Rough figures, taken from calculations and perturbed at random.

The short answer is that the approximate r2SCAN with HSE06 band edges electron barrier for PdPb2 on a Si(111) substrate (remark: this method failed its lab check) is about 0.44 eV.
Evaluating the electron barrier for CrN(100) (Fm-3m) covered by ScPt3(110) (Pm-3m) (remark: this method failed a lab check: a barrier's change between two metals on one substrate) with approximate r2SCAN+rVV10 with HSE06 band edges gives about 0.5 eV.
Approximate r2SCAN with HSE06 band edges electron barrier for Pd2Si on AlAs(110) (remark: this method failed a lab check: a barrier's change between two contacts on one III–V crystal; this method failed a lab check: a barrier's change between two nitrides or other such compounds on Si or Ge): about 0.6 eV.
The approximate r2SCAN+rVV10 with HSE06 band edges functional places the electron barrier for PtS(101) (P42/mmc) covered by TiW(100) (Fd-3m) [bcc (100)] (remark: this method failed a lab check: a barrier's change between two metals on one substrate) at about 1.0 eV.
The approximate r2SCAN+rVV10 with HSE06 band edges prediction for the electron barrier of Ba2TiO4(010) (P21/c) covered by Th(111) (Fm-3m) (remark: this method failed a lab check: a barrier's change between two metals on one substrate) is 1.24 eV.
Evaluating the electron barrier for Pnma TiB(001) on I-42d ZnSnSb2(100) (remark: this method failed a lab check: a barrier's change between two metals on one substrate) with approximate r2SCAN+rVV10 with HSE06 band edges gives 0.30 eV.
The approximate r2SCAN with HSE06 band edges data give the electron barrier for ReO3 on a GaN(0001) substrate (remark: this method failed its lab check) as about -0.07 eV.
Note that the approximate r2SCAN with HSE06 band edges electron barrier for Nb2AlC on a Ge(100) substrate (remark: this method failed its lab check) is about 0.6 eV.
The entry for CoF2(100) (P42/mnm) covered by SiTe2(0001) (P-3m1) (remark: this method failed a lab check: a barrier's change between two metals on one substrate) records the approximate r2SCAN+rVV10 with HSE06 band edges electron barrier as 2.03 eV.
